amorphous Nb46Te30S24 | ML-r²SCAN+rVV10 (remark: a learned potential made the glass) | formation energy -0.53 eV atom⁻¹
orthorhombic Sr3As4 [Fdd2] | ML-DD-RSH-CAM with spin-orbit coupling | predicted energy band gap 1.20 eV
triclinic V8Ag4C5O15 [P-1] | ML-HSE06 | high-frequency dielectric constant ε_∞ 5.94
hexagonal Sc3AsS3 [P63/m], calculated at 300 K | ML-r²SCAN+rVV10 | monoisotopic lattice thermal conductivity 4.8 W m⁻¹ K⁻¹
La3Mo4O16F [P-1] | ML-r2SCAN | static ε_r 12.5
In0.125Ga0.875As0.125Sb0.875–Ga0.6875Al0.3125Sb heterointerface, pseudomorphic on GaSb(001) | ML-HSE06 with spin–orbit coupling (remark: this method failed a lab check) | valence-band offset (In0.125Ga0.875As0.125Sb0.875 minus Al0.3125Ga0.6875Sb) 0.11 eV
rhombohedral CaPdCuIn [R3m] | ML-r2SCAN | formation energy from the elements -0.46 eV atom⁻¹
Rh (111) in contact with Ga2O3 (01−12) (corundum type) | ML-r²SCAN+rVV10 (remark: this method failed a lab check) | separation work 1.87 J m⁻²
orthorhombic La2Ir9Al [Cmmm] | ML-HSE06 | predicted energy band gap 0.00 eV
cubic Sc2S3 [I-43m] | ML-r2SCAN | isotopically pure average lattice thermal conductivity at 300 K (r2SCAN, BTE) 3.9 W m⁻¹ K⁻¹
HfCr2 [P63/mmc] | ML-r2SCAN (remark: without LO-TO splitting) | highest-frequency Γ mode without LO–TO splitting 332 cm^-1
orthorhombic ZnGa2S4 [Imma] | ML-HSE06 | predicted energy band gap 0.81 eV